# Estimates from a network trained on simulations (not simulated directly)

Calculations on ML SnS on a VTe2 electrode with ML-r2SCAN+rVV10 with HSE06 band edges (remark: this method failed a lab check) yield an electron injection barrier of 1.61 eV. With ML-r2SCAN+rVV10 with HSE06 band edges, we obtain for ML HfS2 on a RuAl(110) electrode (remark: this method failed a lab check) an electron injection barrier of 0.46 eV. With ML-r2SCAN+rVV10 with HSE06 band edges, we obtain for ML BiOBr on an Al(100) electrode (remark: this method failed a lab check) an electron injection barrier of -0.30 eV. With ML-r2SCAN+rVV10 with HSE06 band edges, we obtain for monolayer SnSe2 on Cu(110) (remark: this method failed a lab check) an electron injection barrier of 0.22 eV. Calculations on monolayer phosphorene on Cd(0001) with ML-r2SCAN+rVV10 with HSE06 band edges (remark: this method failed a lab check) yield an electron injection barrier of 0.28 eV. With ML-r2SCAN+rVV10 with HSE06 band edges, we obtain for ML PtS2 on a Ru(0001) electrode (remark: this method failed a lab check) an electron injection barrier of 1.26 eV. With ML-r2SCAN+rVV10 with HSE06 band edges, we obtain for monolayer GaS on HfTe2 (remark: this method failed a lab check) an electron injection barrier of 1.27 eV. Calculations on ML PtSe2 on a NbS2 electrode with ML-r2SCAN+rVV10 with HSE06 band edges (remark: this method failed a lab check) yield an electron injection barrier of 1.56 eV. With ML-r2SCAN+rVV10 with HSE06 band edges, we obtain for ML WSSe (S side down) on an IrTe2 electrode (remark: this method failed a lab check) an electron injection barrier of 0.85 eV. Calculations on ML Bi2Se3 on a TiSe2 electrode with ML-r2SCAN+rVV10 with HSE06 band edges (remark: this method failed a lab check) yield an electron injection barrier of 0.00 eV. Calculations on monolayer PbI2 on Bi(0001) with ML-r2SCAN+rVV10 with HSE06 band edges (remark: this method failed a lab check) yield an electron injection barrier of -0.09 eV. With ML-r2SCAN+rVV10 with HSE06 band edges, we obtain for monolayer SnSe2 on VSe2 (remark: this method failed a lab check) an electron injection barrier of 0.26 eV.